Rough figures, taken from calculations and perturbed at random

With approximate HSE06, we obtain for a pair made of P substituting for Si and P substituting for Si in sinoite (Si₂N₂O) a transition level ε(0/2-) measured from the VBM of 5.41 eV. With approximate HSE06, we obtain for a pair made of an As-on-Ga antisite defect and In substituting for Ga in zinc-blende GaAs in F4̄3m, No. 216 a transition level ε(2+/+) measured from the VBM of 0.5 eV. Calculations on a pair made of Al substituting for Ge and Si substituting for Ge in alpha-quartz GeO₂ in P3₁21, No. 152 with approximate HSE06 yield a transition level ε(+/0) measured from the VBM of 0.39 eV. Calculations on a pair made of substitutional As and substitutional As in c-Si with approximate HSE06 yield a transition level ε(+/0) measured from the VBM of 0.59 eV. With approximate HSE06, we obtain for Mg on Hf's site next to Ti on Hf's site in HfO2 in Pca21 (remark: the host may rearrange around Mg_Hf–Ti_Hf(0)) a transition level ε(0/2-) measured from the VBM of 1.9 eV. With approximate HSE06, we obtain for B on C's site next to N on C's site in C in Fd-3m a transition level ε(0/-) measured from the VBM of 5.25 eV. Calculations on a pair made of Ca substituting for Al and Mg substituting for Al in α-Al₂O₃ in R3̄c, No. 167 with approximate HSE06 (remark: the host may rearrange around Ca_Al–Mg_Al(+2); the host may rearrange around Ca_Al–Mg_Al(+1)) yield a transition level ε(2+/+) measured from the VBM of 0.37 eV. With approximate HSE06, we obtain for a pair made of C substituting for Si and Hf substituting for Si in α-quartz SiO₂ (remark: C_Si–Hf_Si(-2) can rearrange into a lower defect; C_Si–Hf_Si(-2) has rearranged away from the named sites; the host may rearrange around C_Si–Hf_Si(-2); C_Si–Hf_Si can rearrange into a lower defect) a transition level ε(0/2-) measured from the VBM of 6.75 eV. Calculations on a pair made of Zr substituting for Sc and a H interstitial defect in cubic Sc₂O₃ in Ia3̄, No. 206 with approximate HSE06 yield a transition level ε(0/2-) measured from the VBM of 5.15 eV. Calculations on Be on B's site next to Be on B's site in h-BN in P63/mmc with approximate HSE06 yield a transition level ε(+/0) measured from the VBM of -0.14 eV. Calculations on a pair made of Ge substituting for Al and a native N interstitial in wurtzite AlN with approximate HSE06 yield a transition level ε(2+/+) measured from the VBM of 0.9 eV. Calculations on Li substituting for Be in wurtzite BeO in P6₃mc, No. 186 with approximate HSE06 yield a transition level ε(0/-) measured from the VBM of 0.32 eV. Calculations on a pair made of As substituting for Si and a Si-on-C antisite defect in 4H-SiC in P6₃mc, No. 186 with approximate HSE06 (remark: As_Si–Si_C(+1) can rearrange into a lower defect; As_Si–Si_C can rearrange into a lower defect) yield a transition level ε(+/-) measured from the VBM of 3.41 eV. With approximate HSE06, we obtain for Ti on Hf's site next to interstitial H in HfSiO4 in I41/amd a transition level ε(+/0) measured from the VBM of 4.02 eV. Calculations on a pair made of Ca substituting for Ga and Li substituting for Ga in beta-Ga₂O₃ in C2/m, No. 12 with approximate HSE06 yield a transition level ε(0/-) measured from the VBM of 1.89 eV. Calculations on a pair made of W substituting for Hf and Y substituting for Zr in ordered Hf₀.₅Zr₀.₅O₂ in Pc, No. 7 (ordered alloy) with approximate HSE06 yield a transition level ε(0/-) measured from the VBM of 4.15 eV.